Machine-learning estimates for real and hypothetical materials (not calculations)

amorphous Si0.65Al0.3Sc0.05O0.97N0.57 | ML-HSE06 (remark: a learned potential made the glass) | estimated bandgap with tail states: 4.26 eV
rhombohedral MgMo4 in No. 166 | ML-r2SCAN | enthalpy of formation: 0.12 eV/atom
monoclinic Cu2SnAs2 in No. 14 | ML-r²SCAN+rVV10 | estimated band gap: 0.00 eV
orthorhombic SrCaHf7S16 in No. 33 | ML-r2SCAN | static relative permittivity: 22.7
a-ZrO2 with a Pt3Mo overlayer, with 4.5 interfacial O atoms per nm² | ML-r2SCAN (remark: a learned potential made the glass; this method failed a lab check) | EWF: 5.24 eV
Cu(001)/BeO(11−20) interface | ML-r²SCAN+rVV10 with HSE06 band edges | n-type barrier height: 4.98 eV
cubic Ti2FeRu in No. 225 | ML-r2SCAN | shear elastic modulus: 111 GPa
triclinic CaBi2SiO6 in No. 1 | ML-HSE06 | estimated band gap: 3.84 eV
hexagonal Zr3Al2SiC5 in No. 186 | ML-r²SCAN+rVV10 | incompressibility: 207 GPa
triclinic HfCr2Co5B6 in No. 1 | ML-r2SCAN | shear elastic modulus: 160 GPa
Li2BeSiO4 in I-42m, Si vacancy, in the growth that favours it most | ML-r²SCAN with HSE06 band edges (remark: further charges may be stable) | formation energy (EF = Eg/2): 5.12 eV
GaAs(001) with a LaSn3 overlayer | ML-r2SCAN | interfacial energy: 0.04 J/m²
tetragonal K2Mg3F8 in No. 103 | ML-HSE06 | estimated band gap: 8.94 eV
cubic MgTe2(110) on a cubic Cu3TaTe4(100) substrate | ML-r²SCAN+rVV10 (remark: this method failed a lab check) | work of separation W_sep: 0.62 J/m²
amorphous 73.4MgO-22.8Al2O3-3.8Ta2O5 (mol%) | an ML model of a learned potential | density (d): 3.47 g cm⁻³
orthorhombic Ti2Sn3Si in No. 51, vacancy-mediated tin self-diffusion, path: the easiest | ML-r²SCAN on a learned potential's paths | migration energy: 0.33 eV
orthorhombic MnNi3Ga in No. 71, (010)-oriented surface | ML-RPBE | Ead of Cl using RPBE: -1.13 eV
monolayer SnO on Ca2N | ML-r²SCAN+rVV10 with HSE06 band edges (remark: this method failed a lab check) | n-type barrier height: 1.60 eV
monoclinic InGa2Rh15 in No. 8 | ML-r2SCAN | shear elastic modulus: 112 GPa
Sr0.5Pb0.5SnO3/LaSc0.25In0.75O3 heterojunction grown on GdScO3(001) | an ML model of a dielectric-dependent hybrid + spin-orbit coupling (remark: this method failed a lab check) | conduction band offset of LaSc0.25In0.75O3 with respect to Sr0.5Pb0.5SnO3: 1.86 eV
bromopyromorphite (Pb5(PO4)3Br) | ML-r2SCAN (remark: without LO-TO splitting) | highest Γ-point phonon frequency: 1086 cm^-1
trigonal Sc3MgGa2 in No. 164, (10-11)-oriented surface | ML-r2SCAN | work function: 3.38 eV
orthorhombic Zr4Ta6MoAu3N7 in No. 65 | ML-r2SCAN | estimated band gap: 0.00 eV
SrZnO2 in P3121 | ML-r2SCAN (remark: without LO-TO splitting) | highest Γ-point phonon frequency: 649 cm^-1